ML estimates for possibly hypothetical materials (not simulated directly)

With ML-r2SCAN+rVV10, we obtain for KNaAgPS4 in I-4 an average lattice thermal conductivity κL at 300 K without isotope scattering (Boltzmann transport equation, r2SCAN) of 0.61 W m⁻¹ K⁻¹.
With ML-DFT (r2SCAN), we obtain for NaBaAs in P-62m (at 300 K) a lattice thermal conductivity κ_pure of isotopically pure material of 1.89 W m⁻¹ K⁻¹.
Calculations on Rb6Gd3Sc3Se4S8 in P-3m1 with ML-r2SCAN+rVV10 yield an average lattice thermal conductivity κL at 300 K without isotope scattering (Boltzmann transport equation, r2SCAN) of 2.41 W m⁻¹ K⁻¹.
With ML-DFT (r2SCAN), we obtain for K2Mg3P4O12F4 in I-42d (at 300 K) a lattice thermal conductivity κ_pure of isotopically pure material of 1.56 W m⁻¹ K⁻¹.
With ML-DFT (r2SCAN), we obtain for Sr2Pb3O8 in Pm (temperature: 300) an average lattice thermal conductivity κL at 300 K without isotope scattering (Boltzmann transport equation, r2SCAN) of 3.5 W m⁻¹ K⁻¹.
With ML-DFT (r2SCAN), we obtain for Ag2CdGeSe4 in C2/c (temperature: 300) an average lattice thermal conductivity κL at 300 K without isotope scattering (Boltzmann transport equation, r2SCAN) of 0.36 W m⁻¹ K⁻¹.
Calculations on Sr3(PaSe4)(PaO4) in P-1 (at 300 K) with ML-DFT (r2SCAN) yield a lattice thermal conductivity κ_pure of isotopically pure material of 2.00 W m⁻¹ K⁻¹.
Calculations on Nd4CaSn3O13 in P63 (at 300 K) with ML-DFT (r2SCAN) yield a lattice thermal conductivity κ_pure of isotopically pure material of 1.70 W m⁻¹ K⁻¹.